The following values are all machine-learning estimates of the named functional's results, rather than calculations or measurements. Some random noise has been added.

Result for the complex formed by a Br substitutional on As and a Mg substitutional on Al in B3 aluminium arsenide, ML-predicted DFT-HSE06 level, binding energy (positive if they attract) (between neutral defects): about 2.8 eV.
Density functional theory with ML-predicted DFT-HSE06 puts the binding energy (positive if they attract) (between neutral defects) for the molybdenum-bismuth pair (Mo_i–Bi_As) in cubic AsB (F-43m, No. 216) at 0.4 eV.
ML-predicted DFT-HSE06 predicts the complex binding energy (neutral defects, positive = bound) for a vacancy of Si next to interstitial Fe in beta-Si3N4 (P63/m) to be about 9.0 eV.
For a sulfur–vacancy defect pair (S_O–V_Mg) in cubic MgO (Fm3̄m, #225), the ML-predicted DFT-HSE06 complex binding energy for neutral pair from neutral constituents (positive means attraction) is 0.7 eV.
With the ML-predicted DFT-HSE06 functional, the association energy (positive = bound) for neutral defects for the Agᵢ-Bᵢ complex in gallium(III) arsenide (GaAs) works out to about 0.9 eV.
System: the complex formed by selenium substituting for oxygen and bismuth substituting for lanthanum (SeO–BiLa) in A-lanthanum sesquioxide; functional: ML-predicted DFT-HSE06; binding energy (positive if they attract) (between neutral defects): -0.48 eV.
In the ML-predicted DFT-HSE06 description of the F-vacancy pair (F_i–V_Y) in cubic yttrium oxide (Ia-3, No. 206), the pairing energy (positive means attraction) for neutral pair from neutral constituents is about 0.4 eV.
For the binding energy Eb (> 0 is attractive) for neutral defects for a nearest-neighbor Na_{In}–Sc_{i} pair in zinc-blende InP, the ML-predicted DFT-HSE06 value is about 2.73 eV.
Our ML-predicted DFT-HSE06 estimate of the E_b (positive if bound) for neutral defects for Fe on Hf's site next to interstitial C in HfO2 (Pca21) is 3.8 eV.
Next is the (Ni_Si–P_C) defect complex in 4H-silicon carbide, where ML-predicted DFT-HSE06 puts the E_bind (neutral defects, positive = bound) at 3.6 eV.
For the Coᵢ–Be_Ca complex in fluorite CaF₂, ML-predicted DFT-HSE06 gives the E_bind (positive if bound) for neutral pair from neutral constituents as 3.07 eV.
When an interstitial Sc atom adjacent to a C-on-O substitution in tetragonal strontium titanate is treated with ML-predicted DFT-HSE06, the pairing energy (neutral pair from neutral constituents, isolated defects minus complex) is 3.9 eV.
Turning to a defect pair of calcium substituting for hafnium and palladium substituting for hafnium (CaHf–PdHf) in hafnium oxide (Pca2₁), the ML-predicted DFT-HSE06 binding energy Eb (> 0 is attractive) for neutral pair from neutral constituents amounts to 0.66 eV.
Next is Hf on C's site next to interstitial Ti in C (Fd-3m), where ML-predicted DFT-HSE06 puts the binding energy Eb (isolated defects minus complex) for neutral pair from neutral constituents at about 3.67 eV.
Based on ML-predicted DFT-HSE06, the binding energy (energy released when two neutral defects form a neutral pair) for the nearest-neighbour configuration of Si on the Mo sublattice and N occupying one Mo site in single-layer molybdenum ditelluride is estimated at 0.47 eV.
Density functional theory with ML-predicted DFT-HSE06 puts the complex binding energy for neutral pair from neutral constituents (> 0 is attractive) for the Ta–N complex (Ta_La–N_O) in hexagonal La2O3 (P-3m1, no. 164) at about 3.6 eV.
Property: pair binding energy (energy of the isolated neutral defects minus that of the neutral pair); system: an added Al atom on top of the layer and one B atom adsorbed on the sheet in adjacent positions in the single-layer molybdenum disulfide lattice; ML-predicted DFT-HSE06 value: 1.3 eV.
The binding energy (positive if they attract) (between neutral defects) for La on Zn's site next to Y on Zn's site in wurtzite ZnO (P63mc), according to ML-predicted DFT-HSE06, is 0.3 eV.
